Neural-network predictions

With ML-r²SCAN+rVV10, we obtain for a Mo(100) contact to WS<sub>2</sub> monolayer a work of adhesion W<sub>adh</sub> for rigid separation of 1.90 J/m².